Properties predicted by machine learning for known or invented materials:

ZrRh₇ in Fm3̄m, #225 | ML-r²SCAN | plasmonic FOM (−Re ε/Im ε) at 633 nm: 0.96
Sm₂ScBi₆Rh₃ in P2₁/m, #11 | ML-r²SCAN | plasmonic FOM (−Re ε/Im ε) at 633 nm: 0.03
Y₅Mg₂Sb in I4/mcm, #140 | ML-r²SCAN | plasmonic FOM (−Re ε/Im ε) at 633 nm: 0.33
CaMgIrSn in Cmc21 | ML-r²SCAN | plasmonic FOM (−Re ε/Im ε) at 633 nm: 0.28
Ru5Ge3 in P63/mcm | ML-r2SCAN+rVV10 | plasmonic FOM (−Re ε/Im ε) at 633 nm: 0.04
AlZrRhCu in F4̄3m, #216 | ML-r²SCAN | plasmonic FOM (−Re ε/Im ε) at 633 nm: 0.00
YZr₂Ge in P4/mmm, #123 | ML-r²SCAN | plasmonic FOM (−Re ε/Im ε) at 633 nm: 0.18
Ni₈BSb₂ in C2/m, #12 | ML-r²SCAN | plasmonic FOM (−Re ε/Im ε) at 633 nm: 0.23
Ba2Pd5Ag5 in Pmmm | ML-r²SCAN | plasmonic FOM (−Re ε/Im ε) at 633 nm: 0.13
Hf₉Mg₅Al₄ in P4/mmm, #123 | ML-r²SCAN | plasmonic FOM (−Re ε/Im ε) at 633 nm: 0.14
Na₃TlNi₆Bi₃S in R3̄m, #166 | ML-r²SCAN | plasmonic FOM (−Re ε/Im ε) at 633 nm: 0.07
PdAsV₆ in R3̄, #148 | ML-r2SCAN+rVV10 | plasmonic FOM (−Re ε/Im ε) at 633 nm: 0.11
Na5Hg2 in Ibam | ML-r²SCAN | plasmonic FOM (−Re ε/Im ε) at 633 nm: 2.00
TeSr₂AgGa in I4mm, #107 | ML-r²SCAN | plasmonic FOM (−Re ε/Im ε) at 633 nm: 0.12
Ca₂Pd₄SnSi₃ in P4̄m2, #115 | ML-r²SCAN | plasmonic FOM (−Re ε/Im ε) at 633 nm: 1.04
Zn₆Sn₂Ir₅ in Cmmm, #65 | ML-r²SCAN | plasmonic FOM (−Re ε/Im ε) at 633 nm: 0.14
Pd₈Ni₂Ag in C2/m, #12 | ML-r²SCAN | plasmonic FOM (−Re ε/Im ε) at 633 nm: 0.70
Co₃Mg₂Al₂ in R3̄m, #166 | ML-r²SCAN | plasmonic FOM (−Re ε/Im ε) at 633 nm: 0.37
Ba2RuIr3Sn4 in P-4m2 | ML-r²SCAN | plasmonic FOM (−Re ε/Im ε) at 633 nm: 0.22
GaCu₃Si₂Ni₃ in P4/mmm, #123 | ML-r²SCAN | plasmonic FOM (−Re ε/Im ε) at 633 nm: 0.28
CaAg₃Al₅ in Cmcm, #63 | ML-r²SCAN | plasmonic FOM (−Re ε/Im ε) at 633 nm: 0.22
ScCdAu₂ in Pmmn, #59 | ML-r²SCAN | plasmonic FOM (−Re ε/Im ε) at 633 nm: 0.67
ScHfAg₆ in Pmm2, #25 | ML-r²SCAN | plasmonic FOM (−Re ε/Im ε) at 633 nm: 0.22
ThScCo4CuC3 in P3m1 | ML-r²SCAN | plasmonic FOM (−Re ε/Im ε) at 633 nm: 0.03
LaPd₄Ge₆ in P3̄1m, #162 | ML-r²SCAN | plasmonic FOM (−Re ε/Im ε) at 633 nm: 0.20
Zn₆Ag₃Pd₃Rh in P4/mbm, #127 | ML-r²SCAN | plasmonic FOM (−Re ε/Im ε) at 633 nm: 1.02
La₄SnSi in P2₁/m, #11 | ML-r²SCAN | plasmonic FOM (−Re ε/Im ε) at 633 nm: 0.06
ZrAgIn in P6̄2m, #189 | ML-r²SCAN | plasmonic FOM (−Re ε/Im ε) at 633 nm: 0.00
MgFe3Al2 in C2/c | ML-r²SCAN | plasmonic FOM (−Re ε/Im ε) at 633 nm: 0.13
Sr₄GaAl₃ in Pmm2, #25 | ML-r²SCAN | plasmonic FOM (−Re ε/Im ε) at 633 nm: 0.18
Nb₆Mo₅Ru in Immm, #71 | ML-r²SCAN | plasmonic FOM (−Re ε/Im ε) at 633 nm: 0.14
Ca6MgZn5 in Cmmm | ML-r²SCAN | plasmonic FOM (−Re ε/Im ε) at 633 nm: 0.37